Surrogate-model predictions

| formula | method | remark | work of separation [J/m²] |
|---|---|---|---|
| Pm3̄m TiRe(100) grown on Pbam Y₄C₅(100) | ML-r2SCAN+rVV10 | - | 2.73 |
| I4₁/amd Mo₂N(100) grown on Fm3̄m BaF₂(111) | ML-r2SCAN+rVV10 | this method failed a lab check: work of separation | 0.72 |
| P4/mmm MnPt(110) on F-43m GaAs(110) | ML-r2SCAN+rVV10 | this method failed a lab check: work of separation | 1.99 |
| I4/mcm Pt3Ge(211) on Fd-3m YIr2(111) | ML-r2SCAN+rVV10 | - | 4.45 |
| R-3m MgCN2(01-12) on C2/c BiVO4(11-1) | ML-r2SCAN+rVV10 | - | 0.49 |
| R3̄m RbLaO₂(101̄4) grown on Fm3̄m KF(100) | ML-r2SCAN+rVV10 | - | 0.74 |
| P6̄m2 NbN(101̄2) grown on Pm3̄m ScAl₃(110) | ML-r2SCAN+rVV10 | - | 3.37 |
| Pm3̄m TaIr₃(100) grown on Fd3̄m LaMg₂(100) | ML-r2SCAN+rVV10 | - | 3.9 |
| Ibam Ti6Ge5(011) on Pm-3m ScPt(110) | ML-r2SCAN+rVV10 | - | 2.36 |
| Fm3̄m Ca(110) grown on Cc Ga₂Se₃(010) | ML-r2SCAN+rVV10 | this method failed a lab check: work of separation | 2.19 |
| P6₃/mmc Ru(101̄1) grown on P6₃/mcm Ta₅N₆(101̄0) | ML-r2SCAN+rVV10 | - | 5.04 |
| Pnma Ru₄Si₃(001) grown on I4/mcm Fe₂B(001) | ML-r2SCAN+rVV10 | - | 4.25 |
| Pm3̄m MgAu(110) grown on Cmc2₁ Mg₂PN₃(100) | ML-r2SCAN+rVV10 | this method failed a lab check: work of separation | 1.09 |
| R3̄m Bi₄Se₃(0001) grown on P6/mmm YGa₂(101̄1) | ML-r2SCAN+rVV10 | - | 1.18 |
| P4/mmm Ba₂Nb₅O₉(001) grown on P6₃/mmc TiSe(101̄0) | ML-r2SCAN+rVV10 | - | 0.75 |
| Pnma Ni2Ge(001) on Pbca HfO2(010) | ML-r2SCAN+rVV10 | this method failed a lab check: work of separation | 1.41 |
| Pna2₁ MgGeN₂(100) grown on Pmc2₁ AlInN₂(010) [wurtzite (10-10)] | ML-r2SCAN+rVV10 | - | 3.64 |
| P4/mmm CuAu(110) grown on P4₂/mnm Ti₂N(110) | ML-r2SCAN+rVV10 | - | 3.64 |
| Pm3̄m TiRu(111) grown on I4/mcm KInTe₂(100) | ML-r2SCAN+rVV10 | this method failed a lab check: work of separation | 2.38 |
| R3̄m Ti₅Al₂C₃(0001) grown on Fm3̄m CeO₂(110) | ML-r2SCAN+rVV10 | this method failed a lab check: work of separation | 3.44 |
| Pnnm PtGe2(010) on P63/m PrBr3(10-10) | ML-r2SCAN+rVV10 | this method failed a lab check: work of separation | 0.3 |
| I4/mcm Mo₂B(101) grown on Cmcm SrSn(010) | ML-r2SCAN+rVV10 | - | 1.65 |
| Pnma Pd₃B(001) grown on P2₁3 FeSi(110) | ML-r2SCAN+rVV10 | this method failed a lab check: work of separation | 3.54 |
| P6₃/mmc Cd(101̄1) grown on R3̄m Ca₂AsI(101̄1) | ML-r2SCAN+rVV10 | this method failed a lab check: work of separation | 0.73 |
| Zr(0001) on Ni2B(101) (CuAl2 structure) | ML-r2SCAN+rVV10 | this method has passed no lab check, and failed one on pairs that react | 4.71 |
| interface between Au(001) and TiSi₂(001) (C54 type) | ML-r2SCAN+rVV10 | this method has passed no lab check, and failed one on pairs that react | 2.72 |
| Fd3̄m YNi₂(111) grown on P6₃/mcm Ti₅Si₃(0001) | ML-r2SCAN+rVV10 | - | 3.55 |
| interface between Zn(0001) and BN(0001) (layered boron nitride type) | ML-r2SCAN+rVV10 | this method failed its lab check | 0.3 |
| R-3c Ni3C(01-12) on I4/mcm Fe2B(101) | ML-r2SCAN+rVV10 | - | 4.07 |
| I41/amd LuVO4(100) on Cmcm CaSO4(100) | ML-r2SCAN+rVV10 | - | 1.23 |
| Fm3̄m Al(110) grown on Pm3̄m BaSnO₃(100) | ML-r2SCAN+rVV10 | this method failed a lab check: work of separation | 1.98 |
| Pm3̄n Nb₃Ge(111) grown on Fm3̄m Co₂MnSn(111) | ML-r2SCAN+rVV10 | - | 4.84 |